Estimated by a model fitted to DFT

Task: estimate the ML-estimated HSE06 result for the 1NN complex of Cl substituting for N with a single O atom replacing N in Si2N2O in Cmc21 (remark: shallow levels aren't counted).
Answer: -1/-3 thermodynamic level (from VBM) 6.15 eV